- non-crystalline Zr0.8Ta0.1W0.1O2.15: ML-r²SCAN+rVV10 (remark: a learned potential made the glass) formation energy -3.42 eV/atom
- RbK2SbS4 in I-42m, tetragonal: ML-r²SCAN+rVV10 hole mass 2.55 m_e
- K2FeAlO4 in I-4, tetragonal, aluminum antisite on the potassium site: ML-HSE06 (remark: further charges may be stable) transition level above valence band (0/-1) 4.24 eV
- Li4CrO5 in C2/c, monoclinic, neutral vacancy on the oxygen sublattice, O-rich growth conditions: ML-r2SCAN defect formation energy 1.54 eV
- PrGeS in Pnma: ML-r2SCAN (remark: without LO-TO splitting) top optical phonon 281 cm⁻¹
- GaAl3N4 in Pm, monoclinic, gallium-site silicon, under the most favorable growth conditions for the defect: ML-r²SCAN with HSE06 band edges (remark: further charges may be stable) formation energy with Fermi level in mid gap -0.30 eV
- amorphous Hf69Mg18Sc13 oxide: ML-r²SCAN+rVV10 (remark: a learned potential made the glass) density 8.06 g/cm³
- PtWSiO6 in P42nm, tetragonal: ML-r²SCAN+U bulk modulus 263 GPa